These calculated values have been blurred a little, so none is exact

crystal; space group; system; theory; remark; result
monoclinic zirconium dioxide; P21/c, no. 14; magnesium-gallium pair (Mg_Zr–Ga_Zr); approximate HSE06; the host may rearrange around Ga_Zr–Mg_Zr(-1); binding energy (positive if they attract) (Ga_Zr(-1) + Mg_Zr(0) → Ga_Zr–Mg_Zr(-1)) 0.81 eV
gallium nitride (GaN); -; vacancy-indium pair (V_Ga–In_Ga); approximate HSE06; In_Ga–v_Ga can rearrange into a lower defect; binding energy (positive if they attract) (In_Ga(0) + v_Ga(0) → In_Ga–v_Ga(0)) -0.46 eV
polar orthorhombic hafnia; Pca21, no. 29; vacancy-magnesium pair (V_O–Mg_Hf); approximate HSE06; the host may rearrange around Mg_Hf(0); binding energy (positive if they attract) (between neutral defects) 7.08 eV
rhombohedral LAO; -; nitrogen-nitrogen pair (N_O–N_O); approximate HSE06; -; binding energy (positive if they attract) (N_O(0) + N_O(0) → N_O–N_O(0)) 0.92 eV
ZrSiO4; I41/amd; F on O's site next to a vacancy of Zr; approximate HSE06; "the host may rearrange around F_O–v_Zr(+1); the host may rearrange around v_Zr(0)"; binding energy (positive if they attract) (F_O(+1) + v_Zr(0) → F_O–v_Zr(+1)) 0.99 eV
4H-SiC; P63mc; Mg on Si's site next to interstitial H; approximate HSE06; -; binding energy (positive if they attract) (Mg_Si(-1) + H_i(+1) → Mg_Si–H_i(0)) 1.7 eV
bixbyite In2O3; Ia-3; C on O's site next to Ga on In's site; approximate HSE06; "C_O–Ga_In(+6) may not be converged; C_O(+6) may not be converged"; binding energy (positive if they attract) (C_O(+6) + Ga_In(0) → C_O–Ga_In(+6)) 1.71 eV
α-quartz germania; -; fluorine-aluminum pair (F_O–Al_Ge); approximate HSE06; Al_Ge–F_O(-2) is lower with its parts further apart; binding energy (positive if they attract) (Al_Ge(-1) + F_O(-1) → Al_Ge–F_O(-2)) -0.98 eV
beta-gallium(III) oxide; -; zinc-carbon pair (Zn_Ga–C_O); approximate HSE06; "the host may rearrange around C_O–Zn_Ga(+5); C_O–Zn_Ga(+5) may not be converged"; binding energy (positive if they attract) (C_O(+4) + Zn_Ga(+1) → C_O–Zn_Ga(+5)) 4.38 eV
zinc blende GeSi; F-43m, no. 216; gallium-carbon pair (Ga_Si–C_Si), chemically ordered alloy; approximate HSE06; "C_Si–Ga_Si(-1) can rearrange into a lower defect; C_Si(0) can rearrange into a lower defect"; binding energy (positive if they attract) (between neutral defects) -0.04 eV
silicon (Si); -; cobalt-aluminum pair (Co_i–Al_Si); approximate HSE06; -; binding energy (positive if they attract) (Fermi level at the conduction band's bottom) 0.3 eV
gallium arsenide (GaAs); -; hydrogen-vacancy pair (H_i–V_Ga); approximate HSE06; "v_Ga–H_i can rearrange into a lower defect; v_Ga can rearrange into a lower defect"; binding energy (positive if they attract) (v_Ga(-2) + H_i(+1) → v_Ga–H_i(-1)) 2.24 eV
germanium (Ge); -; carbon-carbon pair (C_Ge–C_Ge); approximate HSE06; -; binding energy (positive if they attract) (C_Ge(0) + C_Ge(0) + 2 e⁻ → C_Ge–C_Ge(-2)) -0.56 eV
HZO (HfZrO4); Pc, no. 7; oxygen-oxygen pair (O_i–O_i), chemically ordered alloy; approximate HSE06; the host may rearrange around O_i(+2); binding energy (positive if they attract) (O_i(0) + O_i(+2) → O_i–O_i(+2)) 0.21 eV
cubic yttria; Ia-3, no. 206; hydrogen-silicon pair (H_i–Si_Y); approximate HSE06; -; binding energy (positive if they attract) (Si_Y(+1) + H_i(-1) → Si_Y–H_i(0)) 0.36 eV
CuAu-type As2GaIn; -; vacancy-silicon pair (V_As–Si_In), chemically ordered alloy; approximate HSE06; the host may rearrange around Si_In–v_As(0); binding energy (positive if they attract) (Si_In(+1) + v_As(+1) + 2 e⁻ → Si_In–v_As(0)) -0.43 eV
zinc-blende GaP; F-43m; O on P's site next to a vacancy of P; approximate HSE06; "the host may rearrange around O_P–v_P(+2); O_P–v_P can rearrange into a lower defect; v_P can rearrange into a lower defect"; binding energy (positive if they attract) (O_P(+1) + v_P(+1) → O_P–v_P(+2)) 0.51 eV
gallium antimonide (GaSb); -; vacancy-zinc pair (V_Ga–Zn_Ga); approximate HSE06; -; binding energy (positive if they attract) (Zn_Ga(-1) + v_Ga(-2) → Zn_Ga–v_Ga(-3)) -0.12 eV
zinc oxide (ZnO); -; indium-copper pair (In_Zn–Cu_Zn); approximate HSE06; -; binding energy (positive if they attract) (Fermi level at mid-gap) -0.19 eV
molybdenite (molybdenum disulphide); P63/mmc, no. 194; phosphorus-oxygen pair (P_S–O_S); approximate HSE06; -; binding energy (positive if they attract) (O_S(0) + P_S(-1) + h⁺ → O_S–P_S(0)) 0.41 eV
aluminum nitride (AlN); -; vacancy-yttrium pair (V_Al–Y_Al); approximate HSE06; "Y_Al–v_Al can rearrange into a lower defect; v_Al can rearrange into a lower defect"; binding energy (positive if they attract) (Fermi level at the conduction band's bottom) 0.77 eV
alpha-aluminum oxide; R-3c, no. 167; zinc-hafnium pair (Zn_Al–Hf_Al); approximate HSE06; -; binding energy (positive if they attract) (Hf_Al(+1) + Zn_Al(+1) → Hf_Al–Zn_Al(+2)) -0.22 eV
rutile tin dioxide; P42/mnm, no. 136; vacancy-gallium pair (V_O–Ga_Sn); approximate HSE06; -; binding energy (positive if they attract) (Ga_Sn(0) + v_O(+2) → Ga_Sn–v_O(+2)) 1.11 eV
IGZO (InGaZnO4); P2/m, no. 10; hydrogen-hydrogen pair (H_i–H_i), chemically ordered alloy; approximate HSE06; -; binding energy (positive if they attract) (between neutral defects) -0.21 eV
beta-silicon nitride; -; phosphorus-carbon pair (P_Si–C_N); approximate HSE06; -; binding energy (positive if they attract) (C_N(-1) + P_Si(-1) → C_N–P_Si(-2)) -0.18 eV
tetragonal SrTiO3; I4/mcm; Mg on Ti's site next to Nb on Ti's site; approximate HSE06; "sensitive to the host's soft mode; the perfect host can distort, which the reference lacks; the host may rearrange around Mg_Ti(0)"; binding energy (positive if they attract) (between neutral defects) 2.44 eV
anatase titanium dioxide; I41/amd, no. 141; yttrium-magnesium pair (Y_Ti–Mg_Ti); approximate HSE06; the host may rearrange around Mg_Ti–Y_Ti(0); binding energy (positive if they attract) (between neutral defects) 0.82 eV
2H-tungsten diselenide; P63/mmc, no. 194; vacancy-niobium pair (V_Se–Nb_W); approximate HSE06; -; binding energy (positive if they attract) (Nb_W(-1) + v_Se(0) → Nb_W–v_Se(-1)) -0.16 eV